Machine-learning estimates, not calculations

zinc-blende InP (F-43m, cubic), Y–Li defect pair (Y(In)–Li(In)); estimated HSE06 (remark: shallow levels aren't counted); (-/0) level relative to the valence band maximum: 0.2 eV
beta-Ga2O3, Zr–P defect pair (Zr(Ga)–P(O)); ML-predicted HSE06; pair binding energy ((P(O)-Zr(Ga))[0] from P(O)[-] + Zr(Ga)[+], positive if bound): 0.1 eV
4H-SiC (P63mc), Mg on Si's site next to interstitial F; estimated HSE06; pair binding energy ((Mg(Si)-F(i))[+] from Mg(Si)[0] + F(i)[+], positive if bound): 1.86 eV
θ-Al2O3, Sr–vacancy pair moving on the Al sublattice, net charge -4; surrogate r²SCAN; migration barrier: 2.83 eV
hexagonal La2O3 (P-3m1, trigonal), Sr–Se defect pair (Sr(La)–Se(O)); ML-HSE06 (remark: shallow levels aren't counted); (+/3+) level relative to the valence band maximum: 1.16 eV
monoclinic HfO2 (P21/c), N on O's site next to interstitial N; surrogate HSE06; pair binding energy ((N(O)-N(i))[0] from N(O)[-] + N(i)[+], positive if bound): 1.54 eV
monoclinic InGaZnO4 (P2/m, monoclinic), Zr–S defect pair (Zr(In)–S(O)), chemically ordered alloy; ML-predicted HSE06 (remark: shallow levels aren't counted); (3+/5+) level's depth below the conduction band minimum: 2.68 eV
B1 MgO, Cr–C defect pair (Cr(i)–C(i)); estimated HSE06; pair binding energy ((C(i)-Cr(i))[6+] from C(i)[3+] + Cr(i)[3+], positive if bound): -2.35 eV
HfSiO4 (I41/amd), Fe on Si's site next to Ga on Si's site; ML-estimated HSE06 (remark: shallow levels aren't counted); (2-/-) level relative to the valence band maximum: 2.21 eV
wurtzite BeO, Sc–Sc defect pair (Sc(Be)–Sc(Be)); ML-HSE06; pair binding energy (neutral pair from neutral constituents, positive if bound): 2.54 eV
cubic Y2O3 (Ia-3), Al on Y's site next to interstitial Li; surrogate HSE06 (remark: shallow levels aren't counted); (+/2+) level relative to the valence band maximum: 0.69 eV
diamond cubic Si, Mn–Ag defect pair (Mn(i)–Ag(Si)); ML-predicted HSE06; pair binding energy (neutral pair from neutral constituents, positive if bound): 2.03 eV
ZrO2 (P42/nmc), Cl migration by the vacancy mechanism, tetragonal, on O's site, paired with a vacancy of O, charge +3; ML-r²SCAN; migration barrier: 1.24 eV
In2O3 (Ia-3), Al migration by the interstitial mechanism, bixbyite, charge +1; ML-estimated HSE06; migration barrier: 1.29 eV
ZnTe (F-43m), Fe on Zn's site next to O on Te's site; estimated HSE06 (remark: shallow levels aren't counted); (0/+) level relative to the valence band maximum: 0.04 eV
wurtzite AlN (P63mc), C on N's site next to Cl on N's site; ML-HSE06; pair binding energy ((C(N)-Cl(N))[-] from C(N)[-] + Cl(N)[0], positive if bound): 0.32 eV
2H-WSe2, H–F defect pair (H(i)–F(Se)); ML-predicted HSE06; pair binding energy (Fermi level in the middle of the gap, positive if bound): 0.43 eV
wurtzite GaN (P63mc, hexagonal), Zn–Re defect pair (Zn(Ga)–Re(Ga)); ML-estimated HSE06; pair binding energy ((Re(Ga)-Zn(Ga))[+] from Re(Ga)[2+] + Zn(Ga)[-], positive if bound): 1.06 eV
TiO2 (I41/amd), Sb migration by the vacancy mechanism, anatase, on Ti's site, paired with a vacancy of Ti, charge -3; estimated HSE06; migration barrier: 2.78 eV
diamond-cubic C, migration of the Zr interstitial, singly positive; estimated HSE06; migration barrier: 2.43 eV
h-BN (P63/mmc), Li on B's site next to interstitial H; ML-predicted HSE06 (remark: shallow levels aren't counted); (0/+) level's depth below the conduction band minimum: 4.92 eV
alpha-quartz SiO2 (P3221, trigonal), I–Ga defect pair (I(O)–Ga(Si)); ML-HSE06 (remark: shallow levels aren't counted); (+/2+) level relative to the valence band maximum: 0.79 eV
wurtzite ZnO, migration of the N interstitial, singly negative; ML-estimated r²SCAN; migration barrier: 1.56 eV
CaF2 (Fm-3m), In on Ca's site next to interstitial Cr; ML-HSE06 (remark: shallow levels aren't counted); (-/0) level's depth below the conduction band minimum: 1.69 eV